Machine-learning estimates, not calculations

SiC in F-43m, vacancy-assisted In on Si sites (with V_Si) in the -1 charge state, 3C | estimated r2SCAN | migration barrier 4.86 eV
beta-Si3N4, Y in place of one Si atom beside Ca on the Si site | surrogate HSE06 (remark: shallow levels aren't counted) | energy of the -1/-2 transition above the valence band top 1.98 eV
A-lanthana, vanadium interstitial adjacent to Ga replacing O | surrogate HSE06 | association energy ((Ga_O-vanadium_i)^{+6} formed from Ga_O^{+3} + vanadium_i^{+3}, > 0 is attractive) -0.75 eV
HfZrO4 in Pc, complex of substitutional Ga on the O sublattice and La substituting for Hf, an ordered alloy | ML-estimated HSE06 (remark: shallow levels aren't counted) | transition level above valence band (0/-1) 3.26 eV
polar orthorhombic HfO2, S on O's site next to Zr on Hf's site | surrogate HSE06 | complex binding energy with E_F at the host's own trapped hole's level -0.37 eV
α-Al2O3, Be on Al's site next to N on O's site | ML-estimated HSE06 (remark: shallow levels aren't counted) | transition level below conduction band (+2/+1) 6.13 eV
zinc-blende AsGa, copper interstitial adjacent to a vanadium interstitial | ML-predicted HSE | binding energy (positive if they attract) (Cu_i(+1) + vanadium_i(+2) → Cu_i–vanadium_i(+3)) -0.3 eV
wurtzite AlN in P63mc, Ga_N-Sn_Al pair | estimated HSE06 | fixed-charge binding energy (q = +2) 0.09 eV
wurtzite GaN in P63mc, Cl_N-Si_Ga pair | ML-predicted HSE06 | binding energy with the Fermi level at mid-gap -1.36 eV
rutile SnO2 in P42/mnm, Be occupying one Sn site adjacent to Ni on the Sn sublattice | ML-predicted HSE06 | defect-pair binding energy for Be_Sn(-1) + Ni_Sn(-1) → Be_Sn–Ni_Sn(-2) 0.54 eV
SiGe in F-43m, Be migration by the interstitial mechanism, ordered zinc-blende, charge 0 | ML-predicted r2SCAN | kinetic barrier to long-range diffusion 0.64 eV
anatase (TiO2), C on O's site next to interstitial Cl | surrogate HSE06 | fixed-charge binding energy for C_O(-2) + Cl_i(0) → C_O–Cl_i(-2) 0.45 eV